Estimates, from a fitted model

Columns: ML-estimated Debye temperature [K]; ML-estimated melting temperature [K]; ML-estimated thermal conductivity [W m⁻¹ K⁻¹]; ML-estimated Vickers hardness [GPa]
YGe3 330 1240 20 2.8
calcium platinum germanide (CaPtGe3) 260 1252 22 3.8
V3Sb4.6La2.4 240 1701 2.5 3.2
ScAgSeO 270 1552 1.5 2.5
intermetallic SrAuNi4 310 1514 27 4.5
intermetallic Co0.3Ni1.7Pd11 290 1576 64 1.4
intermetallic LuSnRh2 290 2022 36 5.1
potassium antimonide (KSb15) 170 679 5.5 1.2
lanthanum antimonide (La3Sb) 190 1770 6.6 1.5
intermetallic DyAl13 440 1063 46 3.2
intermetallic Tb0.9Nd0.1Be13 890 1909 44 12
intermetallic Ba2Be5Ga18Pt5 300 1182 27 5.5
SrGe2P2 350 1295 3.7 5.1
intermetallic In0.94Cd0.06 120 395 49 0.41
Pb0.2Si0.6S0.4Te0.8 160 866 0.9 1.6
intermetallic Sm2Pt2In 220 1803 17 4.8
intermetallic Sn0.226In0.678Pd0.916Au0.18 200 1130 23 3.4
Ba0.92Ni4Sb9.92Sn2.08 250 1096 11 4.9
intermetallic CrZn2 (P6/mmm) 350 1217 18 2.3
intermetallic Au0.41Pb0.59Sr2 170 1238 0.61 1.3
gadolinium magnesium arsenide (GdMgAs2) 270 1678 5.0 3.5
Tl0.9Hg0.1 79 520 25 0.30
LaGa2C0.6Ir2.4 270 1815 10 7.4
K5AgS4O12Cl2 240 767 1.0 1.5